intermetallic Sr12Pd5In (Immm, #71), one palladium and one indium atom with their lattice sites swapped, charge: 0 by ML-r²SCAN => energy required to interchange two atoms on nearby lattice sites 0.51 eV